Im-3m V(110)/I4/mcm Hf2Si(001)
functional: ML-r2SCAN+rVV10
remark: this method failed a lab check
work of separation: 4.88 J/m²

Sc4AsSe3 (Pm-3m), neutral vacant selenium site, Se-rich conditions
functional: ML-r2SCAN
formation energy: 4.10 eV

CrSn2Pd6Pt7 (Cmmm)
functional: ML-PBEsol
formation energy: -0.25 eV per atom

a-FeCoTi (atomic ratio Fe:Co:Ti = 66:20:14)
functional: ML-r2SCAN
remark: a learned potential made the glass; the modulus is about 15% above a fully relaxed glass's
Young's modulus: 144 GPa

non-crystalline Si–Mg–Ti–O–N (22.4 at.% Si, 15.8 at.% Mg, 3.3 at.% Ti, 40.9 at.% O and 17.5 at.% N)
functional: ML-r2SCAN
remark: a learned potential made the glass
predicted gap with tail states: 2.38 eV

CuNb2O6 (P-3)
functional: ML-HSE06
predicted band gap: 3.41 eV

Bi3S2 (P-3m1)
functional: ML-HSE06
predicted band gap: 0.00 eV

Ca2Ta2VO8(1 0 0) (C2/c)
functional: ML-r2SCAN+U
ionization energy: 2.80 eV

LuAlSb (F-43m)
functional: ML-r2SCAN
bulk modulus: 64 GPa

Sc2Zn(1 0 2) (I4/mmm)
functional: ML-r2SCAN+rVV10
surface energy: 1.55 J/m²

Gd2UO6 (P-3m1)
functional: ML-r2SCAN
electronic permittivity by r2SCAN: 5.49

V2TiC2(0 0 1) (C2/m)
functional: ML-r2SCAN
work function: 3.19 eV